Approximate values from a learned model for possibly hypothetical materials (not simulated directly):

When V3Ir on BeTe(110) is calculated with ML-DFT (r2SCAN), the energy per unit interface area is 1.61 J/m².
When vanadium phosphide on a zinc selenide (110) substrate is calculated with ML-DFT (r2SCAN), the energy per unit interface area is 1.47 J/m².
When Sc2Pt on H-terminated diamond(001) is calculated with ML-DFT (r2SCAN), the energy per unit interface area is 1.57 J/m².
We ran ML-DFT (r2SCAN) on Ta3Sb on a SiGe(110) substrate and found that its energy per unit interface area is 0.83 J/m².
We ran ML-DFT (r2SCAN) on bismuth on a beryllium telluride (110) substrate and found that its energy per unit interface area is 0.61 J/m².
When Er2Pt on a zinc telluride (001) substrate is calculated with ML-DFT (r2SCAN), the energy per unit interface area is -0.56 J/m².
When Pt7Cu on Si(001), with segregated Ca is calculated with ML-DFT (r2SCAN), the energy per unit interface area is -2.66 J/m².
We ran ML-DFT (r2SCAN) on Cr3Ge on an InGaP2(001) substrate and found that its energy per unit interface area is 1.32 J/m².
We ran ML-DFT (r2SCAN) on Au3Zn on an aluminum arsenide (001) substrate and found that its energy per unit interface area is 0.50 J/m².
We ran ML-DFT (r2SCAN) on NbIr on an aluminum antimonide (110) substrate and found that its energy per unit interface area is 0.69 J/m².
We ran ML-DFT (r2SCAN) on Nb3Pb on a c-BN(110) substrate and found that its energy per unit interface area is 3.29 J/m².
We ran ML-DFT (r2SCAN) on YIn on a gallium nitride (0001) substrate and found that its energy per unit interface area is 0.25 J/m².
When Zr2Rh on a zinc oxide (10-10) substrate is calculated with ML-DFT (r2SCAN), the energy per unit interface area is -4.07 J/m².
When Y3Si5 on a cadmium telluride (110) substrate is calculated with ML-DFT (r2SCAN), the energy per unit interface area is -0.09 J/m².
We ran ML-DFT (r2SCAN) on IrGa on a gallium nitride (000-1) substrate and found that its energy per unit interface area is 1.39 J/m².
When Er3Si5 on BP(110) is calculated with ML-DFT (r2SCAN), the energy per unit interface area is 0.76 J/m².